Estimates, from a fitted model

ML-estimated mean atomic volume [Å³/atom]:
GdH7Si2SO8 10.45
Bi2S2.85O0.15 24.6
Hf8P2C8O 12.91
HfS3O8 14.60
KFeGe2C6O5 16.96
H6Ba2TeO2 16.28
Cs2Ba6Si2W2O17 17.13
FO5PbSV 13.13
KAs3H2S9 22.3
NaZrAsO5 13.55
Ba2Sb2Se5 30.7
NiIrF7 12.77
KYbV4O12 14.59
BaTl2 33.8
LaSbRh2 20.4
Na2HfK4Ge4O13 15.46